Estimated by a model fitted to DFT

rutile GeO2, nearest-neighbor pair of a Ca_Ge substitution and Ba on the Ge site by ML-estimated HSE06 → binding energy (positive if they attract) (Ba_Ge(-2) + Ca_Ge(-2) → Ba_Ge–Ca_Ge(-4)) -1.05 eV
rutile SnO2, single Sn vacancy in the first coordination shell of Mg substituting for Sn by ML-predicted HSE06 → pair binding energy (Mg_Sn(0) + v_Sn(0) → Mg_Sn–v_Sn(0)) 2.12 eV
wurtzite ZnO in P63mc, C substituting for Zn adjacent to Ga on the Zn sublattice by ML-estimated HSE06 → binding energy (positive if they attract) (C_Zn(+2) + Ga_Zn(+1) → C_Zn–Ga_Zn(+3)) -0.65 eV
β-Si3N4, nearest-neighbor pair of an extra, interstitial oxygen atom and bromine on the nitrogen site by ML-HSE06 → binding energy with pair and constituents neutral 5.27 eV